# Neural-network predictions for possibly hypothetical materials (not first-principles results)

| Crystal | Method | Remark | Formation energy [eV/atom] |
|---|---|---|---|
| amorphous 22.7In2O3–44.2SnO2–33.1GeO2 (mol%) | ML-r2SCAN+rVV10 | a learned potential made the glass | -1.75 |